# Values estimated by a neural network

With ML-r2SCAN, we obtain for the (010) surface of La2V3Ge4 in P2_1/c, no. 14 an E_surf of 1.29 J/m².

Calculations on Ta2MoTc2 in Cmmm, no. 65 with ML-r2SCAN yield a rigidity modulus of 138 GPa.

Calculations on a dilute Ge impurity in ruthenium (Ru) in P6_3/mmc, no. 194 with ML-r2SCAN yield a solution enthalpy referenced to the pure solute element of 0.22 eV.

Calculations on C6H6CaBr2N2O in Pc, no. 7 with ML-r²SCAN+rVV10 (remark: without LO-TO splitting) yield a maximum zone-center phonon frequency (no LO-TO splitting) of 3643 1/cm.